Estimates, from a fitted model

Columns: ML-estimated thermal conductivity λ [W/(m K)]; ML-estimated bulk modulus [gigapascals]
ordered Sn$_{0.5}$Si$_{0.5}$O$_{2}$ | 19.6 133
ScGa(BO$_{3}$)$_{2}$ | 11.5 178
Cs0.9Rb0.1Cl | 0.66 17.9
copper cobalt tin sulfide (CuCo$_{0.54}$Sn$_{1.46}$S$_{4}$) | 1.00 67
NaSi$_{2}$BO$_{6}$ | 3.32 83
Dy$_{4}$Te$_{3}$O$_{4}$ | 6.4 81
Rb$_{2}$Ba$_{3}$(As$_{2}$O$_{7}$)$_{2}$ (P2$_{1}$2$_{1}$2$_{1}$, No. 19) | 1.41 41.2
Tl$_{4}$(ZrSe$_{5}$)$_{3}$ | 0.73 29.3